# A fitted model's guesses for real and hypothetical materials

When Hg2O (P3121) is calculated with ML-r2SCAN+D4, the formation energy is -0.2 eV/atom.

When La3Y4Si4Ni4Ge4 (C2/m, monoclinic) is calculated with ML-r2SCAN, the resistivity at 300 K is 81 μΩ cm.

When BaSrNbO4 (I4mm, tetragonal) is calculated with ML-PBEsol, the formation energy is -2.9 eV/atom.

We ran an ML model of a dielectric-dependent hybrid with spin–orbit coupling on the PbTiO3/YSc0.5Lu0.5O3 interface (substrate: SrTiO3(001)) (remark: this method failed a lab check) and found that its electron barrier from the first layer into the second is 3.6 eV.

We ran ML-r2SCAN on Tl2Ba4Te5 (P-3m1, trigonal) and found that its formation energy is -1.6 eV/atom.

When SrCuScTe2S (P2_1, monoclinic) is calculated with ML-HSEsol, the predicted band gap is 1.1 eV.

When ZrS3 monolayer on a Sb(0001) electrode is calculated with ML-r2SCAN+rVV10, the unrelaxed work of separation is 0.3 J/m².

When Ba3Zn2GeO10 (P1, triclinic) is calculated with ML-r2SCAN, the static dielectric constant is 11.

We ran ML-HSE06 on the Ba3(BO3)Sb (11-24) surface (P6_3/mmc, hexagonal) (from the bulk band edges) and found that its ionization potential is 2.9 eV.

We ran ML-r2SCAN+rVV10 with HSE06 band edges on a S-on-Hg antisite defect (S_{Hg}) in HgCd2S3 (Cmc2_1, orthorhombic) (remark: further charges may be stable) and found that its transition level above valence band (+1/0) is 0.6 eV.

We ran ML-HSE06 on Li on Cd's site in CdZn3Te4 (P-43m) (remark: further charges may be stable) and found that its transition level above valence band (0/-1) is 0.1 eV.

When CoSi2 on AlGaN2(10-10) is calculated with ML-r2SCAN, the interface energy is 1.9 J/m².

When C7H8Nb2O3S (P-1, triclinic) is calculated with ML-r2SCAN+rVV10, the hole mass is 8 m_e.

When Sr on Ag's site in BaAg2O2 (I41/amd) is calculated with ML-HSE06 (remark: further charges may be stable), the transition level above valence band (+1/0) is 2.8 eV.

When the (201) surface of Sr2AlSi2 (C2/m) is calculated with ML-r2SCAN, the surface energy is 0.6 J/m2.

We ran ML-r2SCAN on the (100) surface of Ba6Sr2Au (Fm-3m) and found that its surface energy is 0.3 J/m2.

We ran ML-r2SCAN on K9Rb3SrV2Os6O24 (P-1, triclinic) (remark: without LO-TO splitting) and found that its highest zone-center phonon is 887 cm-1.

When amorphous Ta45Sc24Si20Pb11 oxide is calculated with ML-r2SCAN (remark: a learned potential made the glass), the static dielectric constant is 15.

When a hexagonal PbI2(0001) [4H polytype]/tetragonal BiOF(001) heterostructure is calculated with ML-r2SCAN+rVV10 with HSE06 band edges, the valence offset (film less substrate) is 0.9 eV.

When paired Os-on-Re and Re-on-Os antisites in Re4OsC2 (P6_3/mmc, hexagonal) (charge: 0) is calculated with ML-r2SCAN, the energy to exchange two nearby atoms is 0.6 eV.

When an As self-interstitial (As_{i}) in beta-BiAsO4 is calculated with ML-HSE06 (remark: further charges may be stable), the transition level above valence band (0/-1) is 3.1 eV.

We ran ML-r2SCAN on LiLa2C6O6N6Cl (P6_3/m, hexagonal) and found that its bulk modulus is 78 GPa.

When the Zr8Re10Pd6W9 (0 0 1) surface (P2/m, monoclinic) is calculated with ML-RPBE, the adsorption energy of H by RPBE is -0.2 eV.

When HfRu on top of AlGaAs2(001) is calculated with ML-r2SCAN, the interface energy is 1.1 J/m².